Estimated by a model fitted to DFT

| Formula | Theory | Remark | Work of separation [J/m2] |
|---|---|---|---|
| cubic ZrRu (110) on hexagonal InGaO₃ (101̄2) | ML-predicted r²SCAN+rVV10 | this method failed a lab check: work of separation | 3.34 |
| trigonal Co₂AlSi₂ (0001) on tetragonal TiAl₃ (101) | ML-predicted r²SCAN+rVV10 | - | 3.07 |